Machine-learning estimates, not calculations

Calculations on P21/m Ir4Si5(100) on P-62m Pd2Si(10-10) with ML-r2SCAN+rVV10 yield a work of separation of 3.46 J/m². Calculations on the tetragonal La2Pd2O5(110)/cubic MgAl2O4(111) interface with ML-r2SCAN+rVV10 yield a work of separation of 2.9 J/m². Calculations on the hexagonal Pt2Si3(0001)/tetragonal Ba2ZnN2(110) interface with ML-r2SCAN+rVV10 (remark: this method failed a lab check: work of separation) yield a work of separation of 2.03 J/m². With ML-r2SCAN+rVV10, we obtain for the orthorhombic IrGe(101)/tetragonal Sr4As2O(001) interface (remark: this method failed a lab check: work of separation) a work of separation of 1.24 J/m². With ML-r2SCAN+rVV10, we obtain for the L12 NbRh3(110)/rhombohedral NaErS2(10-14) interface (remark: this method failed a lab check: work of separation) a work of separation of 1.78 J/m². With ML-r2SCAN+rVV10, we obtain for I41/amd YSi2(103) on R-3m Ca2PI(10-14) (remark: this method failed a lab check: work of separation) a work of separation of 0.64 J/m². With ML-r2SCAN+rVV10, we obtain for the bcc K(100)/monoclinic ZrTe3(001) interface a work of separation of 1.04 J/m². Calculations on the cubic ZrC(100)/thortveitite-type In2Si2O7(010) interface with ML-r2SCAN+rVV10 (remark: this method failed a lab check: work of separation) yield a work of separation of 1.61 J/m². With ML-r2SCAN+rVV10, we obtain for the hexagonal WN(0001)/cubic Mg2Sn(110) interface (remark: this method failed a lab check: work of separation) a work of separation of 2.89 J/m². With ML-r2SCAN+rVV10, we obtain for the FeB-type ZrGe(001)/orthorhombic PdGe(011) interface a work of separation of 1.9 J/m². With ML-r2SCAN+rVV10, we obtain for the cubic MgTe2(100)/tetragonal K2PtCl4(001) interface a work of separation of 0.2 J/m². Calculations on the tetragonal Zr2Si(001)/hexagonal InGaO3(10-12) interface with ML-r2SCAN+rVV10 (remark: this method failed a lab check: work of separation) yield a work of separation of 4.59 J/m².